Estimates, from a fitted model

ML-estimated shear modulus [gigapascals]:
Al0.8Co6.32W0.22Mo0.66 (Pm-3m, #221), 93
CoEu, 20.6
Ti0.954Ga0.135Cr1.861V0.05 (Fd-3m, #227), 74
FeBrO, 18.7
FeTaZr, 60
Ca3AlC (Pm-3m), 31.2
Eu2Te2O7, 37.9
Ti0.708Zr0.177Cr0.112O0.0018, 36.7
MgSb2Os3F24, 13.2
Si0.25Ge0.75C1.017B0.015, 158
AlEr2, 32.3
Ce0.0769Fe0.4077Ga0.3092Si0.2062 (Immm, #71), 73
NdBaAl3O7, 54
MgSr2Sb2, 21.5
TaTiV, 40.0
Mg2GeH2O5, 39.0
Bi34W13, 24.9
RuTi3, 59
Dy3Co7B2 (P63/mmc), 65
Mo0.15W0.85Se2 (P6_3/mmc, #194), 37.4
Sr0.9Ca0.1TiO3, 107
Yb2Si3Ni6O15, 73
LiSrF3, 47.1
AlCr3CN (P63/mmc), 119
Al1.82Zn2.18 (Pm-3m, #221), 33.8
Li3Al3Sb4, 19.1
NbCrTe4 (P4_2/mnm, #136), 23.3
Bi2AlIn, 18.3
PtTa2C, 117
Rh3Y5C4, 47.6
Os9Pd4B2, 136
Al2SrNd2S7, 32.1